# Learned estimates of DFT results for possibly hypothetical materials (not simulated directly)

ML-r2SCAN run on Sc21Si14AsPd24Au7 (P-62m) finished: Poisson ratio = 0.31